Surrogate-model predictions

When Ta$_4$AlC$_3$(0001) on a CuAu$_3$(111) substrate is calculated with ML-r2SCAN+rVV10, the work of separation per unit area is 3.9 J/m2.
We ran ML-r2SCAN+rVV10 on molybdenum monocarbide (11-20) on a zirconium carbide (100) substrate and found that its work of separation per unit area is 2.6 J/m2.
When Os(0001) on ZrSiO4(100) (zircon structure) is calculated with ML-r2SCAN+rVV10 (remark: this method failed a lab check: a work of adhesion's change between two substrates), the interface separation energy is 0.9 J/m2.
We ran ML-r2SCAN+rVV10 on the Al$_3$Sc(111)–osmium diboride (210) (ruthenium diboride type) interface (remark: this method has passed no lab check, and failed one on pairs that react) and found that its interface separation energy is 3 J/m2.
When P4mm BaTiO3(110) on Fm-3m BaO(100) is calculated with ML-r2SCAN+rVV10, the work of separation per unit area is 0.5 J/m2.
When Cmc21 Rb2S3(100) on F-43m GaSb(110) is calculated with ML-r2SCAN+rVV10, the work of separation per unit area is 0.6 J/m2.
We ran ML-r2SCAN+rVV10 on the titanium aluminide (101)–Mo-terminated molybdenum diboride (0001) (rhombohedral molybdenum diboride type) interface (remark: this method has passed no lab check, and failed one on pairs that react) and found that its interface separation energy is 4.3 J/m2.
When the lead(111)–dimolybdenum boride (101) (CuAl2 type) interface is calculated with ML-r2SCAN+rVV10 (remark: this method has passed no lab check, and failed one on pairs that react), the interface separation energy is 2.3 J/m2.